Predictions of a model fitted to DFT for materials that may not exist (not simulated directly).

ZnCdSe (Zn fraction 0.9375)/Si$_{0.0625}$Ge$_{0.90625}$Sn$_{0.03125}$, (001) orientation, at the in-plane lattice constant of GaAs / ML-HSE06+SOC (remark: this method failed a lab check) / VBO (Zn$_{0.9375}$Cd$_{0.0625}$Se − Si$_{0.0625}$Ge$_{0.90625}$Sn$_{0.03125}$): -1.50 eV
ScPt$_{3}$Sn$_{2}$ in Pmmm / ML-DFT (r2SCAN) / bulk modulus B: 142 GPa